Surrogate-model predictions

crystalline InGaZnO4, with Ga and Zn ordered in rows, nearest-neighbor pair of a Lu atom occupying an In site and Cd at an In site by surrogate HSE06 (remark: shallow levels aren't counted) -> transition level above valence band (0/-1) 0.63 eV
diamond, Fe_C-Fe_i complex by ML-estimated HSE06 (remark: shallow levels aren't counted) -> transition level above valence band (+2/+1) 0.71 eV
SiC [P63mc], substitutional La on the Si sublattice diffusing with a Si vacancy [-2], 4H by ML-estimated HSE06 -> long-range migration barrier 3.97 eV
rock-salt MgO, Cl_O-La_Mg complex by surrogate HSE06 -> pair binding energy at total charge +1 -0.19 eV
α-quartz SiO2 [P3221], Be on Si's site next to S on O's site by ML-predicted HSE06 (remark: shallow levels aren't counted) -> transition level below conduction band (+2/+1) 6.3 eV
WSe2 [P63/mmc], migration of interstitial F, bulk 2H, charge +1 by ML-estimated r2SCAN -> migration barrier 1.37 eV
beta-Ga2O3 [C2/m], Mg_Ga-F_i complex by estimated HSE06 -> neutral complex dissociation energy 0.95 eV
α-Al2O3, interstitial Cl next to interstitial K by surrogate HSE06 -> neutral complex dissociation energy 4.4 eV
c-Si, Cr interstitial and a single C interstitial on neighbouring sites by estimated HSE06 -> binding energy of the 0 complex 2.08 eV
GaSb [F-43m], B on interstitial sites [-1], zinc-blende by estimated r2SCAN -> long-range migration barrier 0.6 eV
monoclinic HfO2, extra, interstitial Mn atom beside a H atom at an interstitial site by ML-HSE06 -> binding energy (positive if they attract) (H_i(+1) + Mn_i(+2) → H_i–Mn_i(+3)) -0.28 eV
cubic Y2O3, complex of Fe on the Y sublattice and one As atom in place of a host O atom at nearest-neighbour separation by ML-predicted HSE06 -> binding energy (positive if they attract) (As_O(-1) + Fe_Y(0) → As_O–Fe_Y(-1)) 1.36 eV
Si2N2O [Cmc21], one Be atom in an interstitial position and the F_i defect on neighbouring sites by ML-predicted HSE06 -> energy lowering upon pairing, Be_i(0) + F_i(-1) → Be_i–F_i(-1) 1.53 eV
wurtzite GaN, complex of Li on the Ga site and Y replacing a Ga atom by estimated HSE06 (remark: shallow levels aren't counted) -> -1/-2 charge-state transition energy above the VBM 1.25 eV
fluorite CaF2, Co atom at an interstitial site beside C substituting for Ca by ML-estimated HSE06 (remark: shallow levels aren't counted) -> +1/-1 ionization level above the VBM 6.01 eV
bixbyite In2O3, S on O's site next to Ti on In's site by estimated HSE06 -> binding energy (positive if they attract) (S_O(0) + Ti_In(+1) → S_O–Ti_In(+1)) 0.05 eV
TiN, Ni_N–V_N complex, rock-salt by estimated r2SCAN -> long-range migration barrier 3.51 eV
beta-Si3N4 [P63/m], V_N-K_i complex by ML-predicted HSE06 -> binding energy for v_N(-1) + K_i(-1) → v_N–K_i(-2) 2.98 eV
2H-MoS2, complex of Mg at a Mo site and Ti substituting for Mo by surrogate HSE06 (remark: shallow levels aren't counted) -> depth of the -2/-3 level below the CBM 0.25 eV
tetragonal SrTiO3 [I4/mcm], Ga_Sr-La_Sr pair by surrogate HSE06 -> binding energy for Ga_Sr(-1) + La_Sr(+1) → Ga_Sr–La_Sr(0) -0.06 eV
AlN, diffusing Cr interstitials carrying total charge +1, wurtzite by ML-predicted r2SCAN -> kinetic barrier to long-range diffusion 2.13 eV
zinc-blende BAs, B vacancy beside As on the B site by ML-HSE06 (remark: shallow levels aren't counted) -> thermodynamic +1/0 level above the valence band 0.55 eV
m-ZrO2, Na atom occupying a Zr site next to Nb replacing a Zr atom by ML-predicted HSE06 -> energy gain upon Na_Zr(-3) + Nb_Zr(+1) → Na_Zr–Nb_Zr(-2) 0.84 eV
In0.5Ga0.5As, with In and Ga in alternate (001) planes (the real alloy is mostly random), Al occupying one Ga site in the first coordination shell of Ag at a site normally held by In by ML-HSE06 (remark: shallow levels aren't counted) -> transition level above valence band (0/-1) 0.11 eV